Learned estimates of DFT results for real and hypothetical materials (not simulated directly):

With ML-r²SCAN+rVV10, we obtain for monolayer SnSe2 on Cu(110) a work per unit area to rigidly separate the interface of 3.69 J m-2.
With ML-r²SCAN+rVV10, we obtain for a VS$_2$ contact to ML WS$_2$ a work per unit area to rigidly separate the interface of 0.32 J m-2.
With ML-r²SCAN+rVV10, we obtain for a NiTe$_2$ contact to ML phosphorene a work per unit area to rigidly separate the interface of 0.34 J m-2.
Calculations on monolayer PbI2 on Ru(10-11) with ML-r²SCAN+rVV10 yield a work per unit area to rigidly separate the interface of 1.14 J m-2.
With ML-r²SCAN+rVV10, we obtain for an Ag(111) contact to ML arsenene a work per unit area to rigidly separate the interface of 0.83 J m-2.
With ML-r²SCAN+rVV10, we obtain for monolayer WSSe (Se side down) on Sb(01-12) a work per unit area to rigidly separate the interface of 0.35 J m-2.
With ML-r²SCAN+rVV10, we obtain for a ZrSiSe contact to ML GeS a work per unit area to rigidly separate the interface of 0.30 J m-2.
Calculations on an As(0001) contact to ML TiS$_3$ with ML-r²SCAN+rVV10 yield a work per unit area to rigidly separate the interface of 0.32 J m-2.